Surrogate-model predictions

PdP2O6(010) covered by Ba2Nb5O9(001) by ML-r2SCAN+rVV10 (remark: this method failed a lab check: work of separation) -> work of separation 1.8 J/m²
LaGaO3(110) covered by In(101) by ML-r2SCAN+rVV10 (remark: this method failed a lab check: work of separation) -> work of separation 0.8 J/m²
Fe(110) on TeO2(101) (paratellurite structure) by ML-r2SCAN+rVV10 (remark: this method failed a lab check: a work of adhesion's change between two substrates) -> work of separation 1.8 J/m²
Sc5Si3(10-10) covered by Zr(10-11) by ML-r2SCAN+rVV10 -> work of separation 3.2 J/m²
YGe(001) covered by Ti3AlC(100) by ML-r2SCAN+rVV10 -> work of separation 2.5 J/m²
R3m GeTe(11-20) on Pa-3 PtAs2(110) by ML-r2SCAN+rVV10 -> work of separation 1.3 J/m²
V2B3(010) covered by MoSi2(001) by ML-r2SCAN+rVV10 -> work of separation 4.4 J/m²
NiAl(110) on YTaO4(010) (M′-fergusonite structure) by ML-r2SCAN+rVV10 (remark: this method failed a lab check: a work of adhesion's change between two substrates) -> work of separation 0.7 J/m²
Zr(0001) on Ta-ended TaN(10−11) (tungsten carbide structure) by ML-r2SCAN+rVV10 (remark: this method has passed no lab check, and failed one on pairs that react) -> work of separation 4.3 J/m²
TlErS2(0001) covered by Mg2Ge(111) by ML-r2SCAN+rVV10 -> work of separation 0.3 J/m²
Pmmn Cu3Ge(001) on P6/mmm TiB2(0001) by ML-r2SCAN+rVV10 -> work of separation 4.4 J/m²
Sr3SiO(100) covered by Ni(110) by ML-r2SCAN+rVV10 (remark: this method failed a lab check: work of separation) -> work of separation 2 J/m²
CuSbS2(001) covered by SnO(001) by ML-r2SCAN+rVV10 -> work of separation 0.4 J/m²
TaIr3(100) covered by ScRh3(100) by ML-r2SCAN+rVV10 -> work of separation 7.4 J/m²
Pca21 PtGeSe(010) on F-43m NbRuSb(100) by ML-r2SCAN+rVV10 -> work of separation 2.2 J/m²
cubic GeTe(110) covered by LaRh2(110) by ML-r2SCAN+rVV10 (remark: this method failed a lab check: work of separation) -> work of separation 2.5 J/m²
Ta2GaC(0001) covered by TaN(10-11) [P-62m] by ML-r2SCAN+rVV10 -> work of separation 4.5 J/m²
P42/mnm RuIn3(001) on Pnma ScAlO3(001) by ML-r2SCAN+rVV10 -> work of separation 0.8 J/m²
Pm-3m LaZn(110) on R-3m TlSbTe2(10-14) by ML-r2SCAN+rVV10 (remark: this method failed a lab check: work of separation) -> work of separation 1.8 J/m²
BaZrO3(100) covered by AlInAs2(100) [zincblende (110)] by ML-r2SCAN+rVV10 -> work of separation 1.1 J/m²
ZnSiAs2(100) covered by PaAs2(001) by ML-r2SCAN+rVV10 (remark: this method failed a lab check: work of separation) -> work of separation 0.7 J/m²
AgMg(110) on Y-ended YB2(11−21) (aluminium diboride structure) by ML-r2SCAN+rVV10 (remark: this method has passed no lab check, and failed one on pairs that react) -> work of separation 1.5 J/m²
I4/mmm In(110) on Pm-3m NbIr3(110) by ML-r2SCAN+rVV10 -> work of separation 3.8 J/m²
Ni3P(110) covered by Ti3AlN(100) by ML-r2SCAN+rVV10 -> work of separation 3.4 J/m²